Estimates, from a fitted model

For each compound: ML-estimated band gap [eV]; ML-estimated atomic volume [Å³]; ML-estimated ion-clamped dielectric constant
Al₂SiPbSe₂.₄S₃.₆ = 2.53, 23.9, 6.1
LiBr₀.₉₆Cl₀.₀₄ = 7.36, 20.9, 3.11
Ti₀.₇Ge₀.₃BO₃ = 3.04, 10.11, 4.20
Cd₂Se₀.₉₅S₀.₀₅O₃F₂ = 4.56, 14.17, 3.09
SnBi₂.₇Sb₁.₃Te₇ = 0.22, 32.7, 37.2
YbV₆AsO₁₉ = 2.45, 13.77, 4.08
KBiS₁.₉₉Te₀.₀₁ = 1.28, 27.3, 8.0
Li₂CaGe₀.₈Si₀.₂ = 0.92, 19.91, 12.8
Tl₃Ge₀.₂As₀.₈S₃ = 1.83, 26.6, 8.2
Y2SeO11I2 = 4.27, 14.54, 3.67
SrNd2Ge3Se10 (C222) = 1.71, 26.5, 7.1
Eu3Ag2Ge2Se7.9S0.1 = 2.00, 26.1, 7.4
Cs₂Sn₁.₉₆Ca₀.₀₄Br₃I₃ = 1.51, 42.3, 5.8
La5GdGe2Se13 = 1.63, 26.1, 7.9
Nd₂HfSe₅ = 0.84, 23.8, 10.2
Cs₃Ba₃TlPF₁₅ = 6.41, 19.47, 2.19
Ni4BiSb3Se10 = 0.44, 21.7, 18.6
K₆PBrO₅ = 4.67, 20.9, 2.33
Mo₀.₉₉Re₀.₀₁Se₂ = 1.42, 20.1, 13.6
In₀.₈₅Ga₀.₁₅P = 1.56, 24.6, 9.3
CsDyCdTe₃ = 1.79, 37.0, 6.3
KDyCdSe₃ = 2.47, 28.5, 5.4
LiCd0.92Zn0.08P (F-43m) = 1.39, 18.59, 9.1
Zn0.1Hg0.9Te = 0.15, 33.0, 12.9
Rb2VCuSe4 = 1.42, 29.3, 5.3
Lu₃Ta₂BiO₁₁ = 3.58, 12.79, 4.72
LiCl₀.₃S₀.₇ = 3.08, 18.14, 3.53
Ni(NCO)₂ = 3.43, 11.90, 3.27
ZnTe₀.₉Se₀.₁ = 2.18, 27.5, 7.2
GaAs₀.₆₂P₀.₃₈ = 1.88, 21.7, 10.1
K₃Cr₂Sb₃Se₁₂ = 1.00, 28.1, 7.7
cubic CuNiCr₄S₈ (F4̄3m, #216) = 0.62, 16.83, 11.6